Estimates, from a fitted model

# ML-estimated linear thermal expansivity [10⁻⁶ K⁻¹]; ML-estimated volume per atom [Å³]
Fe0.16Cr1.84O3: 7.1, 9.72
Tl2Al2Sb2Te6S3: 17.7, 30.6
MnFe1.23Co0.77O4: 9.3, 10.55
SnPtV: 10.1, 18.52
La5O9: 13.5, 15.78
KAlGeO4: 11.5, 15.20
Cr3Al3As4Se3S24: 14.5, 24.3
LaB2: 7.1, 14.05
WPtPbO6: 9.3, 13.82
Na2Co0.1Ni1.9TeO6: 19.4, 11.42
Os2Hg2N7: 8.2, 13.96
NaBr0.8Cl0.2: 41.5, 25.9
Os2Mg2O7: 5.7, 10.74
Y6P5: 9.6, 23.0
RbLaHgGe2O7: 10.1, 15.84
CuNi3O4: 11.2, 9.24
Bi3Fe4Sn6K3O24: 7.9, 13.20
InZn2AgSe4: 7.1, 24.9
Ba2S11B6: 14.0, 19.75
W9O26: 4.8, 13.61
Rb4MgAgSO6Cl: 25.9, 19.39
BSbH3C: 22.3, 13.70
Sr2PN3: 10.6, 14.48
ZnBaI4: 26.7, 41.3
Na2PbO6H6: 22.5, 9.81
Fe3AgH6Se2O14: 12.1, 10.40
Nb10Hf5SiB14: 6.4, 11.94
Ni0.2Li0.8AlO2: 10.0, 10.15
As4WO12: 11.4, 13.32
Ba4Co3BiO10 (Cm): 12.0, 15.27
Be6Si2Ge3O16: 5.1, 10.06
Al2GeO5: 7.3, 10.66